cubic Co₃PdN (Pm3̄m), V_N migration, path: the easiest by ML-r2SCAN on a learned potential's paths -> E_mig 2.9 eV
monoclinic NaNbN₂ (P2₁/c) by ML-r2SCAN meta-GGA -> estimated Eg 1.8 eV
fcc Pd, dilute Cr solute by ML-r2SCAN meta-GGA -> solution enthalpy referenced to the pure solute element -0.7 eV
Fe16Si15O45(CO3) (P1), (001) surface by ML-r2SCAN+U -> surface formation energy 0.8 J m-2
film of ScH₂ on AlGaN₂(0001) by ML-r2SCAN with HSE06 band edges (remark: this method failed a lab check) -> n-type barrier height 1.1 eV
orthorhombic La₂Y₃ScS₉ (Cmcm), vacancy on the Y sublattice, at the chemical potential limit most favorable to the defect by ML-r2SCAN+rVV10 with HSE06 band edges (remark: further charges may be stable) -> energy of defect formation with the Fermi level at the gap centre 2.2 eV
triclinic RbCa₂ICl₃F(001) surface (P1̄) by ML-r2SCAN+rVV10 -> ionization potential (IP) 6.7 eV
hexagonal CdNb₃S₆ (P6₃22), Cd and Nb on each other's sites, charge: 0 by ML-r2SCAN meta-GGA -> energy required to interchange two atoms on nearby lattice sites 3.1 eV
BGd3O6 (P-1), neutral O vacancy, O-rich by ML-r2SCAN meta-GGA -> ΔEf 6.4 eV
BaSmAgSe3 (Cmcm), (130) surface by ML-r2SCAN meta-GGA (remark: 4f levels left out) -> ionization potential (IP) 4.5 eV
tetragonal ordered Sn₀.₆Ge₀.₄PbSe₂ (P4/mmm), Pb and Sn on each other's sites, charge: 0 by ML-r2SCAN+rVV10 -> energy required to interchange two atoms on nearby lattice sites -0.2 eV
monoclinic Mg₃Po₂I₂ (C2/m) by ML-r2SCAN+rVV10 -> me* 0.25 mₑ